Machine-learning estimates, not calculations

Crystal & Theory & Remark & Result \\
\hline
film of IrGe (011) on NbAs (001) & ML-estimated r²SCAN+rVV10 & - & work of separation per unit area 4.1 J/m2 \\
R-3 NiTiO3(0001) on Fm-3m K2S(111) & ML-estimated r²SCAN+rVV10 & - & work of separation per unit area 1.56 J/m2 \\
film of PtSi (101) on TaP (103) & ML-estimated r²SCAN+rVV10 & - & work of separation per unit area 2.06 J/m2 \\
film of MoSe$_2$ (0001) on ScF$_3$ (100) & ML-estimated r²SCAN+rVV10 & - & work of separation per unit area 0.23 J/m2 \\
P63/mmc Tb(0001) on Fd-3m YRh2(100) & ML-estimated r²SCAN+rVV10 & - & work of separation per unit area 3.71 J/m2 \\
film of NdCd (110) on LiOH (001) & ML-estimated r²SCAN+rVV10 & this method failed a lab check: work of separation & work of separation per unit area 0.61 J/m2 \\
Fd-3m MgCu2(110) on F-43m ZnTe(110) & ML-estimated r²SCAN+rVV10 & this method failed a lab check: work of separation & work of separation per unit area 1.4 J/m2 \\
Pnnm OsSb2(101) on P-3m1 MgAl2C2(10-11) & ML-estimated r²SCAN+rVV10 & - & work of separation per unit area 1.31 J/m2 \\
film of Ca$_4$Bi$_2$O (001) on Rb$_2$S (111) & ML-estimated r²SCAN+rVV10 & - & work of separation per unit area 0.42 J/m2 \\
Pm-3m NiAl(110) on I4/m Nb5Se4(100) & ML-estimated r²SCAN+rVV10 & - & work of separation per unit area 0.79 J/m2 \\
film of Fe (100) on Ca$_2$SiO$_4$ (100) & ML-estimated r²SCAN+rVV10 & this method failed a lab check: work of separation & work of separation per unit area 0.72 J/m2 \\
P6/mmm ThNi2(10-11) on Cmcm SrSn(001) & ML-estimated r²SCAN+rVV10 & - & work of separation per unit area 1.46 J/m2 \\
Pm-3m LaPb3(100) on P21/m NbSe3(001) & ML-estimated r²SCAN+rVV10 & - & work of separation per unit area 1.45 J/m2 \\
RhSi (110) (FeSi structure)/Pd (001) interface & ML-estimated r²SCAN+rVV10 & this method has passed no lab check, and failed one on pairs that react & interface separation energy 3.84 J/m2 \\
film of IrF$_3$ (01$\bar{1}$2) on LiZnN (110) & ML-estimated r²SCAN+rVV10 & - & work of separation per unit area 1.85 J/m2 \\
Pd(111) on YSi(111) (CrB structure) & ML-estimated r²SCAN+rVV10 & this method has passed no lab check, and failed one on pairs that react & interface separation energy 3.7 J/m2 \\
Sr(111) on MgCO3(10−14) (calcite structure) & ML-estimated r²SCAN+rVV10 & this method failed a lab check: a work of adhesion's change between two substrates & interface separation energy 0.57 J/m2 \\
P63/mmc ZrNi3(0001) on P-3m1 Sc2C(0001) & ML-estimated r²SCAN+rVV10 & - & work of separation per unit area 3.35 J/m2 \\
film of Nb$_3$B$_2$ (100) on Ta$_4$N$_5$ (100) & ML-estimated r²SCAN+rVV10 & - & work of separation per unit area 3.23 J/m2 \\
film of Nb$_3$Sn (110) on ScNiBi (110) & ML-estimated r²SCAN+rVV10 & this method failed a lab check: work of separation & work of separation per unit area 2.94 J/m2 \\
film of TiW (111) [bcc (111)] on BeTe (111)B & ML-estimated r²SCAN+rVV10 & this method failed a lab check: work of separation & work of separation per unit area 2.38 J/m2 \\
P4/nmm CuMnAs(100) on F-43m ZnSe(110) & ML-estimated r²SCAN+rVV10 & this method failed a lab check: work of separation & work of separation per unit area 0.7 J/m2 \\
Pmmn Cu3Ge(100) on I-4 BAsO4(100) & ML-estimated r²SCAN+rVV10 & this method failed a lab check: work of separation & work of separation per unit area 0.38 J/m2 \\
film of Ti$_3$B$_4$ (001) on LuPO$_4$ (100) & ML-estimated r²SCAN+rVV10 & this method failed a lab check: work of separation & work of separation per unit area 1.22 J/m2 \\